ML estimates for known or invented materials (not simulated directly).

Calculations on Ba(Ge) in Ba4GeB3As7 [P-43n, no. 218] with ML-DD-RSH-CAM (remark: further charges may be stable) yield an acceptor level (0/1-) above E_v of 0.51 eV. Calculations on Sb(Te) in Sb2Te3 (diantimony tritelluride) [R-3m, no. 166] with ML-DD-RSH-CAM (remark: further charges may be stable) yield an acceptor level (0/1-) above E_v of 0.00 eV. Calculations on Pt(Si) in SiF4 (silicon(IV) fluoride) [I4/mmm, no. 139] with ML-r2SCAN+rVV10 with HSE06 band edges (remark: further charges may be stable) yield an acceptor level (0/1-) above E_v of 5.50 eV. With ML-DD-RSH-CAM, we obtain for Li on Be's site in BeGeAsP [I212121] (remark: further charges may be stable) an acceptor level (0/1-) above E_v of 0.02 eV. With ML-DD-RSH-CAM, we obtain for W(Ta) in sodium tantalum oxide (Na2Ta4O11) [R-3c, no. 167] (remark: further charges may be stable) an acceptor level (0/1-) above E_v of 4.76 eV. Calculations on S(Ge) in SrGa2Ge2O8 [P21/c, no. 14] with ML-HSE06 (remark: further charges may be stable) yield an acceptor level (0/1-) above E_v of 4.53 eV. With ML-r2SCAN with HSE06 band edges, we obtain for Ni(Cu) in LiCuCO3 [P21/c, no. 14] (remark: further charges may be stable) an acceptor level (0/1-) above E_v of 2.48 eV. Calculations on a Mg dopant on a Sm site in SmCdPS [R-3m] with ML-r2SCAN with HSE06 band edges (remark: further charges may be stable; 4f levels left out) yield an acceptor level (0/1-) above E_v of 0.08 eV. Calculations on Li(Sr) in barium strontium tin nitride (BaSrSn2N4) [P3, no. 143] with ML-r2SCAN with HSE06 band edges (remark: further charges may be stable) yield an acceptor level (0/1-) above E_v of 0.50 eV. With ML-r2SCAN+rVV10 with HSE06 band edges, we obtain for Mg(Al) in AlSb (aluminium antimonide) [P63mc, no. 186] (remark: further charges may be stable) an acceptor level (0/1-) above E_v of 0.04 eV. With ML-HSE06, we obtain for S(As) in magnesium indium tin arsenide (MgIn2SnAs4) [I-42m, no. 121] (remark: further charges may be stable) an acceptor level (0/1-) above E_v of 1.16 eV. Calculations on C(O) in BaHf(PO4)2 [C2/m, no. 12] with ML-r2SCAN with HSE06 band edges (remark: further charges may be stable) yield an acceptor level (0/1-) above E_v of 3.62 eV.